ML-r2SCAN+rVV10 with HSE06 band edges predicts that the Brᵢ defect in NaBr·2H₂O in #14 (remark: further charges may be stable) has a transition level above valence band (+1/0) of 1.96 eV.
ML-r²SCAN predicts that HfS₄SeY₂ in #62 has a bulk modulus of 86 GPa.
ML-r²SCAN gives amorphous Si68Y20Al12 oxynitride with 32% N (remark: a learned potential made the glass) a static dielectric constant of 8.8.
ML-r²SCAN predicts that Mg2Cr3Ge45Ir10 in P4/mmm has a predicted band gap of 0.00 eV.
ML-r²SCAN predicts that Ag₉NiTe₃ in #139 has an energy of formation of -0.01 eV per atom.
ML-r2SCAN+rVV10 with HSE06 band edges gives Pb(001) on SrSnO3(001) (orthorhombic perovskite structure) an electron barrier of 0.22 eV.
an ML model of a learned potential gives amorphous Ge₁₅Se₁₄Si₃₀Te₄₁ a density of 4.19 g/cm³.
ML-r2SCAN+rVV10 with HSE06 band edges predicts that a HfO₂ (101̄) [P2₁/c]/GaSb (110) [F4̄3m] junction has a valence offset (film less substrate) of -3.60 eV.
ML-r²SCAN predicts that a neutral Pb vacancy in Pb26BeS27 in Cc (Pb-rich) has a defect formation energy of 1.68 eV.
ML-r2SCAN+rVV10 gives amorphous Hf₀.₈₄Te₀.₁₆O₂ (remark: a learned potential made the glass) a density of 8.64 g/cm³.
ML-r2SCAN+rVV10 with HSE06 band edges gives Cm AlGa3N4(010) [wurtzite (11-20)] on Fd-3m Si(111) a valence offset (film less substrate) of -2.06 eV.
ML-r²SCAN gives ordered Ti₂Ga₀.₅In₀.₅C in #187 a shear modulus of 111 GPa.
ML-r²SCAN gives Fe2Pt3Zn in P-3m1 a plasma frequency of 5.98 eV.
ML-r²SCAN gives a (101̄) slab of Ga₃Mg₃Zr in #12 a work function of 3.73 eV.
ML-r2SCAN on a learned potential's paths gives oxygen vacancy diffusion in strontium scandate in #227 (ion charge: -2, path: the easiest) a migration barrier of 0.56 eV.
ML-r²SCAN gives Hg5Ge2N6 in C2/c a predicted band gap of 0.17 eV.